Estimated by a model fitted to DFT

ML-estimated HSE06 predicts that an interstitial Na atom neighboring Ga-site In in wurtzite GaN in P63mc has an Eb (In_Ga^{0} + Na_i^{+} ⇌ (In_Ga–Na_i)^{+}, positive = bound) of 0.07 eV.

ML-estimated HSE06 gives an interstitial K atom neighboring In-site Cd in zinc-blende InP in F-43m an Eb (Cd_In^{-} + K_i^{+} ⇌ (Cd_In–K_i)^{0}, positive = bound) of 0.45 eV.

ML-predicted HSE06 gives an interstitial Fe atom neighboring S on a lattice site in diamond-cubic Ge in Fd-3m an Eb (Fermi level at the valence band maximum, positive = bound) of 0.16 eV.

surrogate HSE06 gives an interstitial Cr atom neighboring Si-site Sc in quartz (SiO2) in P3221 an Eb (Sc_Si^{-} + Cr_i^{2+} ⇌ (Sc_Si–Cr_i)^{+}, positive = bound) of 3.03 eV.

ML-predicted HSE06 gives Mg-site Sr neighboring Mg-site Ga in rock-salt MgO (remark: shallow levels aren't counted) an ε(+/−) − Ev of 5.63 eV.

estimated HSE06 predicts that In-site Sc neighboring Zn-site Fe in monoclinic Ga1 In1 O4 Zn1 in P2/m (ordered mixed crystal) (remark: shallow levels aren't counted) has an ε(2+/+) − Ev of 0.04 eV.

ML-predicted r2SCAN gives vacancy-mediated Zr diffusion on the Zn sublattice in zinc-blende ZnTe (charge state -2) a migration barrier of 1.54 eV.

ML-estimated HSE06 predicts that Ti-site In neighboring Ti-site Al in rutile (TiO2) (remark: shallow levels aren't counted) has an ε(0/2−) − Ev of 0.61 eV.

estimated HSE06 gives an interstitial Na atom neighboring Hf-site Zr in orthorhombic Hf1 O2 in Pca21 an Eb (Fermi level at the conduction band minimum, positive = bound) of -0.08 eV.

ML-predicted HSE06 predicts that Si-site vanadium neighboring C-site Bi in 4H-SiC in P63mc has an Eb (Bi_C^{+} + vanadium_Si^{0} ⇌ (Bi_C–vanadium_Si)^{+}, positive = bound) of 1.05 eV.

estimated HSE06 predicts that B-site Si neighboring B-site Hf in c-BN has an Eb (Hf_B^{+} + Si_B^{+} ⇌ (Hf_B–Si_B)^{2+}, positive = bound) of -0.7 eV.

ML-HSE06 predicts that an interstitial C atom neighboring La-site Cu in hexagonal La2O3 has an Eb (Cu_La^{2-} + C_i^{2-} ⇌ (Cu_La–C_i)^{4-}, positive = bound) of 0.52 eV.

ML-HSE06 gives an interstitial H atom neighboring Zr-site Ti in zircon-type ZrSiO4 an Eb (Ti_Zr^{-} + H_i^{+} ⇌ (Ti_Zr–H_i)^{0}, positive = bound) of 0.78 eV.

ML-estimated HSE06 gives B on Ga's site next to Nb on Ga's site in zinc-blende GaAs in F-43m an Eb (Fermi level at the conduction band minimum, positive = bound) of 0.07 eV.

ML-HSE06 predicts that an interstitial vanadium atom neighboring Cu-site Nb in cubic Cu2 O1 in Pn-3m (remark: shallow levels aren't counted) has an ε(3+/2+) − Ev of 0.18 eV.

surrogate HSE06 predicts that a N vacancy defect neighboring Al-site C in wurtzite AlN in P63mc has an Eb (C_Al^{-} + Vac_N^{0} ⇌ (C_Al–Vac_N)^{-}, positive = bound) of 3.18 eV.

estimated HSE06 predicts that In on La's site next to Sc on La's site in rhombohedral LaAlO3 in R-3c (remark: shallow levels aren't counted) has an ε(2+/+) − Ev of 0.15 eV.

ML-estimated HSE06 gives Sn-site Ge neighboring Sn-site Al in rutile SnO2 in P42/mnm an Eb (Al_Sn^{0} + Ge_Sn^{0} ⇌ (Al_Sn–Ge_Sn)^{0}, positive = bound) of 0.18 eV.

surrogate HSE06 gives Mo on Al's site next to Zr on Al's site in alpha-Al2O3 in R-3c an Eb (Mo_Al^{2+} + Zr_Al^{+} ⇌ (Mo_Al–Zr_Al)^{3+}, positive = bound) of -0.7 eV.

ML-estimated r2SCAN predicts that Ni_i migration in zinc-blende ZnSe (charge state +2) has a migration barrier of 0.52 eV.

surrogate HSE06 gives Ga on W's site next to Ge on W's site in 2H-WS2 in P63/mmc an Eb (Ga_W^{-} + Ge_W^{0} ⇌ (Ga_W–Ge_W)^{-}, positive = bound) of 0.08 eV.

estimated HSE06 gives Ca-site Sc neighboring Ca-site Mo in cubic Ca1 F2 in Fm-3m an Eb (Mo_Ca^{0} + Sc_Ca^{0} ⇌ (Mo_Ca–Sc_Ca)^{0}, positive = bound) of 0.79 eV.

ML-HSE06 predicts that F on P's site next to Zr on Ga's site in zinc-blende GaP in F-43m has an Eb (Fermi level in the middle of the gap, positive = bound) of 0.96 eV.

ML-estimated HSE06 gives an interstitial Co atom neighboring O-site F in hexagonal GeO2 (remark: shallow levels aren't counted) an ε(3+/2+) − Ev of 1.54 eV.